Surrogate-model predictions

[ML-DFT-HSE06] 3C-SiC in F-43m, B on C's site next to Be on Si's site (remark: shallow levels aren't counted): (2+/0) thermodynamic transition level above the valence band edge = 0.46 eV
[ML-estimated DFT-HSE06] diamond cubic Si in Fd-3m, F on Si's site next to Zn on Si's site (remark: shallow levels aren't counted): (0/−) thermodynamic transition level above the valence band edge = 0.91 eV
[ML-estimated DFT-HSE06] beta-Ga2O3 in C2/m, C on Ga's site next to Mo on Ga's site (remark: shallow levels aren't counted): (3+/2+) thermodynamic transition level above the valence band edge = 1.92 eV
[estimated DFT-HSE06] α-Al2O3 in R-3c, no. 167, (C(O)–Sn(Al)) defect complex (remark: shallow levels aren't counted): (4+/3+) thermodynamic transition level above the valence band edge = 1.33 eV
[surrogate DFT-HSE06] monoclinic ZrO2 in P2_1/c, no. 14, (Hf(Zr)–K(i)) defect complex (remark: shallow levels aren't counted): (+/−) thermodynamic transition level above the valence band edge = 5.09 eV
[ML-DFT-HSE06] monoclinic HfO2 in P2_1/c, no. 14, (Ti(Hf)–Mn(i)) defect complex (remark: shallow levels aren't counted): (+/0) thermodynamic transition level above the valence band edge = 3.35 eV
[surrogate DFT-HSE06] wurtzite GaN in P63mc, Li on Ga's site next to interstitial N (remark: shallow levels aren't counted): (+/0) thermodynamic transition level above the valence band edge = 1.39 eV
[estimated DFT-HSE06] hafnon (HfSiO4), (C(O)–Sn(Si)) defect complex (remark: shallow levels aren't counted): (−/2−) thermodynamic transition level above the valence band edge = 3.95 eV
[surrogate DFT-HSE06] anatase (TiO2), (Co(i)–N(i)) defect complex (remark: shallow levels aren't counted): (2+/+) thermodynamic transition level above the valence band edge = 2.26 eV